a-Hf0.68B0.32O1.431N0.273 was studied in ML-r2SCAN (remark: a learned potential made the glass), where its DC dielectric constant equals 15.7.